Estimates for ideal, clean interfaces

We ran ML-predicted r2SCAN+rVV10 on a film of cubic Ti₃AlN (111) on cubic ThP (100) and found that its work of separation is 2.45 J/m². We ran ML-predicted r2SCAN+rVV10 on a film of orthorhombic In₄Se₃ (010) on orthorhombic LaYO₃ (001) and found that its work of separation is 0.59 J/m². When a film of cubic NdZn (111) on cubic HoTl (111) is calculated with ML-predicted r2SCAN+rVV10, the work of separation is 2.51 J/m². When a film of rhombohedral KNdS₂ (0001) on cubic RbI (110) is calculated with ML-predicted r2SCAN+rVV10, the work of separation is 0.29 J/m². When a film of tetragonal ScPO₄ (100) on tetragonal GeO₂ (100) is calculated with ML-predicted r2SCAN+rVV10, the work of separation is 0.29 J/m². When a film of cubic NiSi₂ (110) on monoclinic YNbO₄ (010) is calculated with ML-predicted r2SCAN+rVV10 (remark: this method failed a lab check: work of separation), the work of separation is 0.39 J/m². When Cmcm CaTi2O4(001) on Fm-3m LaSb(100) is calculated with ML-predicted r2SCAN+rVV10, the work of separation is 1.68 J/m². When a film of tetragonal ZrAl₃ (001) on tetragonal MgF₂ (110) is calculated with ML-predicted r2SCAN+rVV10 (remark: this method failed a lab check: work of separation), the work of separation is 0.67 J/m².